ML estimates for materials that may not exist (not calculations):

ML-r2SCAN meta-GGA run on Ca5Nb4O15 (P-3m1), (01-13) face finished: surface energy = 1.0 J/m2
ML-r2SCAN meta-GGA run on Li2SiTe3 (Cmc21), neutral Li vacancy, Li-rich finished: formation energy = 2.5 eV
ML-r2SCAN meta-GGA run on Ca2Ge2MgN6Na4 (C2/m) finished: bulk modulus = 82 GPa
ML-r²SCAN+rVV10 run on Fm-3m ScSb(100) on C2/c ZrMo2O8(001) (remark: this method failed a lab check) finished: work of separation = 0.9 J/m²
ML-r2SCAN meta-GGA run on Ag4BeS7Si2 (Cc), (100) face finished: ionization energy = 5.9 eV
ML-r2SCAN meta-GGA run on FeY in contact with a-HfO2 (remark: a learned potential made the glass) finished: unrelaxed work of separation = 3.2 J/m²
ML-r2SCAN meta-GGA run on ordered Ga0.75Al0.25Se (P63mc) finished: shear modulus = 15 GPa
ML-r2SCAN meta-GGA run on AgGe2Se4Y (Fmm2), neutral Se-site vacancy (V_{Se}), Se-rich finished: formation energy = 2.2 eV